Task: estimate the ML-r²SCAN result for a FePd gate on a-HfO2, with 7 interfacial O atoms per nm² (remark: a learned potential made the glass; this method failed a lab check).
Answer: effective work function 5.58 eV